These calculated values have been blurred a little, so none is exact

Crystal, Symmetry, System, Functional, Transition level above valence band (+1/-1) [eV]
hexagonal La2O3, P-3m1, O atom at an interstitial site beside interstitial H, approximate HSE06, 2.01